Machine-learning estimates, not calculations

Au(001) on ZrO2(101) (tetragonal zirconia structure) was studied in surrogate r2SCAN+rVV10 (remark: this method failed a lab check: a work of adhesion's change between two substrates), where its interface separation energy equals 0.73 J m⁻².
Within surrogate r2SCAN+rVV10, the TiSe(10-10)/RuAl(100) interface is found to have a work of separation per unit area of 4.12 J m⁻².
Within surrogate r2SCAN+rVV10, NiAl(110) on top of PdSi(111) (remark: this method has passed no lab check, and failed one on pairs that react) is found to have an interface separation energy of 2.49 J m⁻².
the MoGe2(101)/BeS(110) interface was studied in surrogate r2SCAN+rVV10 (remark: this method failed a lab check: work of separation), where its work of separation per unit area equals 0.75 J m⁻².
the Fe2B(001)/Bi2Se3(0001) interface was studied in surrogate r2SCAN+rVV10 (remark: this method failed a lab check: work of separation), where its work of separation per unit area equals 1.83 J m⁻².
Cu3Au(111) on YB2(10−11) (aluminium diboride structure) was studied in surrogate r2SCAN+rVV10 (remark: this method has passed no lab check, and failed one on pairs that react), where its interface separation energy equals 2.8 J m⁻².
Within surrogate r2SCAN+rVV10, the LiZn(100)/RuAl(100) interface is found to have a work of separation per unit area of 4.31 J m⁻².
the CuAu3(111)/Pd2Si(11-21) interface was studied in surrogate r2SCAN+rVV10, where its work of separation per unit area equals 2.49 J m⁻².
the RuO2(100)/Mo2N(001) interface was studied in surrogate r2SCAN+rVV10, where its work of separation per unit area equals 3.47 J m⁻².
Within surrogate r2SCAN+rVV10, the c-BN(100)/BeS(110) interface is found to have a work of separation per unit area of 0.96 J m⁻².
the TiN(100)/Ir3Si4(100) interface was studied in surrogate r2SCAN+rVV10, where its work of separation per unit area equals 2.09 J m⁻².
the PtCoO2(0001)/KNdS2(0001) interface was studied in surrogate r2SCAN+rVV10 (remark: this method failed a lab check: work of separation), where its work of separation per unit area equals 1.24 J m⁻².
Within surrogate r2SCAN+rVV10, the FePd(001)/tetragonal BaTiO3(100) interface (remark: this method failed a lab check: work of separation) is found to have a work of separation per unit area of 2.65 J m⁻².
Within surrogate r2SCAN+rVV10, Fd-3m LaNi2(111) on Pnma PdGe(101) is found to have a work of separation per unit area of 2.64 J m⁻².
K(110) on Ni2Si(210) (Co2Si structure) was studied in surrogate r2SCAN+rVV10 (remark: this method has passed no lab check, and failed one on pairs that react), where its interface separation energy equals 1.25 J m⁻².
Within surrogate r2SCAN+rVV10, P-31m CdAs2O6(10-10) on Pca21 ZrO2(100) is found to have a work of separation per unit area of 2.63 J m⁻².
the BaAg5(10-10)/AgAlTe2(110) interface was studied in surrogate r2SCAN+rVV10 (remark: this method failed a lab check: work of separation), where its work of separation per unit area equals 1.25 J m⁻².
Within surrogate r2SCAN+rVV10, C2/m Nb2Se(001) on Fm-3m Al(111) is found to have a work of separation per unit area of 1.15 J m⁻².
the HfC(100)/TaS2(0001) interface was studied in surrogate r2SCAN+rVV10, where its work of separation per unit area equals 1.02 J m⁻².
Within surrogate r2SCAN+rVV10, Pm-3m ThTe(110) on Cc Ga2Se3(010) (remark: this method failed a lab check: work of separation) is found to have a work of separation per unit area of 1.75 J m⁻².
Within surrogate r2SCAN+rVV10, Ir(111) on HfN(001) (rock salt structure) (remark: this method has passed no lab check, and failed one on pairs that react) is found to have an interface separation energy of 4.35 J m⁻².
the ZrB2(11-20)/MnPt(001) interface was studied in surrogate r2SCAN+rVV10, where its work of separation per unit area equals 3.85 J m⁻².
Within surrogate r2SCAN+rVV10, the Cd(0001)/OsP2(010) interface (remark: this method failed a lab check: work of separation) is found to have a work of separation per unit area of 1.25 J m⁻².
Within surrogate r2SCAN+rVV10, P63/mmc Re(0001) on I4/mmm WSi2(001) is found to have a work of separation per unit area of 4.47 J m⁻².